Estimated by a model fitted to DFT

wurtzite AlN, Si_N-Y_Al pair | ML-HSE06 | binding energy of the neutral pair: 0.24 eV
monoclinic ZrO2, first-neighbour pair formed by Ga at a site normally held by Zr and W at a site normally held by Zr | ML-estimated HSE06 (remark: shallow levels aren't counted) | -2/-3 thermodynamic level (from VBM): 5.18 eV
zinc-blende ZnS, substitutional Al on the Zn site paired with the Fe_i defect at nearest-neighbour distance | ML-predicted HSE06 | energy released by the reaction Al_Zn(+1) + Fe_i(+1) → Al_Zn–Fe_i(+2): -0.47 eV
zinc-blende SiGe, 1NN complex of a single O atom replacing Si with an extra O atom between lattice sites, an ordered alloy | estimated HSE06 | binding energy with pair and constituents neutral: 1.08 eV
theta-Al2O3, Na on Al's site next to interstitial Cl | surrogate HSE06 (remark: shallow levels aren't counted) | ε(+2/+1) measured down from the conduction band edge: 6.41 eV
wurtzite GaN (P63mc), complex of substitutional Ge on the Ga sublattice and I in place of one N atom | estimated HSE06 | binding energy (positive if they attract) (Fermi level at the conduction band's bottom): 0.36 eV
c-Si, Cu_i interstitial beside an extra, interstitial Cu atom | ML-estimated HSE06 (remark: shallow levels aren't counted) | +1/0 level, VBM-referenced: 0.67 eV
β-Ga2O3, Zr_Ga-Cl_i pair | ML-estimated HSE06 | equilibrium binding energy at the conduction band's bottom: 0.98 eV
zinc-blende ZnTe, mobile interstitial Ga in charge state +3 | surrogate HSE06 | rate-limiting migration barrier: 1.12 eV
bulk hexagonal BN, Cu substituting for B next to Fe substituting for B | estimated HSE06 | binding energy with the Fermi level at the conduction band's bottom: -1.06 eV
4H-carborundum (#186), F interstitial defect next to vanadium replacing C | ML-HSE | E_b (positive means attraction) for (vanadium_C–F_i) (q = 0) formed from vanadium_C (q = +1) + F_i (q = -1): 1.47 eV
diamond, N on C's site next to Sb on C's site | ML-estimated HSE06 | fixed-charge binding energy (q = 0): 2.82 eV
Rh (Fm-3m), La(Rh) diffusing via V(Rh), fcc | surrogate r2SCAN | activation energy for migration: 2.26 eV
Hf0.5Zr0.5O2 in hafnia's polar orthorhombic form, with Hf and Zr in alternate (001) planes, one C atom in place of a host Zr atom in the first coordination shell of Mn substituting for Zr | ML-predicted HSE06 | fixed-charge binding energy (q = +5): 0.21 eV
monoclinic HfO2, single Li interstitial paired with substitutional Br on the O site at nearest-neighbour distance | ML-predicted HSE06 (remark: shallow levels aren't counted) | (+4/+2) level measured from the valence band maximum: 0.62 eV
zinc-blende BAs, single K atom replacing B with Na at a site normally held by B as its nearest neighbour | ML-predicted HSE06 | binding energy for K_B(0) + Na_B(0) → K_B–Na_B(0): 1.33 eV
zinc-blende AlAs, Fe on Al's site next to Sr on Al's site | ML-estimated HSE06 (remark: shallow levels aren't counted) | 0/-1 thermodynamic level (from VBM): 0.66 eV
rutile SnO2, nearest-neighbor pair of a H_i interstitial and arsenic in place of one oxygen atom | ML-predicted HSE06 (remark: shallow levels aren't counted) | E_C − ε(+1/0): 1.27 eV
orthorhombic Si2N2O, Al-on-Si substitution as a nearest neighbour of S at a site normally held by O | estimated HSE06 | binding energy (positive if they attract) (Fermi level at the valence band's top): 2.75 eV
wurtzite ZnO (P63mc), Ge_Zn-O_i pair | estimated HSE06 | binding energy (positive if they attract) (Ge_Zn(+1) + O_i(0) → Ge_Zn–O_i(+1)): 0.35 eV
bulk 2H-MoS2, Ta atom occupying a Mo site beside Nb at a Mo site | estimated HSE06 | binding energy in the neutral charge state: -0.22 eV
bulk 2H-WSe2, Mo on W's site next to Re on W's site | estimated HSE06 | neutral binding energy: -0.12 eV
zinc-blende GaAs, Ca atom occupying a Ga site next to P substituting for Ga | surrogate HSE06 | charge-neutral pair binding energy: 1.42 eV
β-Si3N4, nearest-neighbour configuration of Se at a site normally held by N and an interstitial K atom | ML-predicted HSE06 | binding energy (positive if they attract) (Se_N(-1) + K_i(-1) → Se_N–K_i(-2)): 0.25 eV
InGaZnO4 (P2/m), nearest-neighbor pair of a Zr_In substitution and P replacing an O atom, an ordered alloy | estimated HSE06 | fixed-charge binding energy (q = +4): -0.89 eV